Surrogate-model predictions

ML-predicted HSE06 gives the +2 state of Ni interstitial in SiGe (ordered zinc-blende) a rate-limiting migration barrier of 0.68 eV.
ML-estimated HSE06 gives Te_i, q = 0 in HfZrO4 (ordered ferroelectric) an activation energy for migration of 0.94 eV.
surrogate r2SCAN gives mobile interstitial P [-1] in anatase TiO2 an activation energy for migration of 1.48 eV.
ML-estimated DFT (r2SCAN) predicts that vanadium hopping between interstitial positions in 3C-carborundum (+2 charge state) has a migration barrier of 2.48 eV.